* amorphous In65Zn23Ga12 oxide: ML-r²SCAN+rVV10 (remark: a learned potential made the glass) modulus of elasticity 106 GPa
* amorphous In₂O₃-GeO₂-ZnO-SiO₂ (molar ratio 31.6:31.6:27.6:9.2): ML-DFT-r2SCAN (remark: a learned potential made the glass) low-frequency dielectric constant 13